Surrogate-model predictions

At the estimated r2SCAN+rVV10 level, R-3m KLaS2(10-14) on Pm-3m Na3OCl(100) shows a work of separation per unit area of 1.41 J/m². At the estimated r2SCAN+rVV10 level, Fm-3m Au(110) on C2/c Ta6S(001) shows a work of separation per unit area of 4.5 J/m². At the estimated r2SCAN+rVV10 level, the Pbam Ru5Si3(110)/R-3m TlBiS2(0001) interface (remark: this method failed a lab check: work of separation) shows a work of separation per unit area of 0.9 J/m². According to estimated r2SCAN+rVV10, the P4/nmm ThOTe(001)/R-3m Ba2NF(10-14) interface has a work of separation per unit area of 0.57 J/m². According to estimated r2SCAN+rVV10, the P6/mmm YCo5(10-10)/P4_2/mmc PtS(112) interface (remark: this method failed a lab check: work of separation) has a work of separation per unit area of 3.52 J/m². At the estimated r2SCAN+rVV10 level, the R-3m NaLuS2(10-14)/F-43m VFeSb(110) interface shows a work of separation per unit area of 0.87 J/m². According to estimated r2SCAN+rVV10, a film of Pt(001) on Mo-terminated cubic perovskite-structured SrMoO3(001) (remark: this method has passed no lab check, and failed one on pairs that react) has an interface separation energy of 2.56 J/m². At the estimated r2SCAN+rVV10 level, the I4/mcm Hf2Si(001)/P4_2/mnm RuO2(100) interface shows a work of separation per unit area of 5.6 J/m². According to estimated r2SCAN+rVV10, the P-6m2 TaN(10-10)/Fddd Sc2S3(001) interface (remark: this method failed a lab check: work of separation) has a work of separation per unit area of 0.55 J/m². According to estimated r2SCAN+rVV10, the P-6m2 MoP(10-11)/Fm-3m Co(111) interface has a work of separation per unit area of 4.04 J/m². At the estimated r2SCAN+rVV10 level, the Pm-3m ZrRh3(100)/Fm-3m KF(100) interface (remark: this method failed a lab check: work of separation) shows a work of separation per unit area of 0.94 J/m². According to estimated r2SCAN+rVV10, the Pnma Sb2S3(101)/Pnma Na2S5(011) interface has a work of separation per unit area of 0.3 J/m². According to estimated r2SCAN+rVV10, the P6/mmm VB2(10-12)/Fm-3m LaP(100) interface (remark: this method failed a lab check: work of separation) has a work of separation per unit area of 2.51 J/m². At the estimated r2SCAN+rVV10 level, the Fm-3m Ni(111)/F-43m GaN(110) interface (remark: this method failed a lab check: work of separation) shows a work of separation per unit area of 2.25 J/m². According to estimated r2SCAN+rVV10, the Pm-3m ZrIr3(100)/P6_3/mmc Cd(10-11) interface has a work of separation per unit area of 3.74 J/m². At the estimated r2SCAN+rVV10 level, Fm-3m Al(100) on Pnma GeS(100) (remark: this method failed a lab check: work of separation) shows a work of separation per unit area of 0.57 J/m².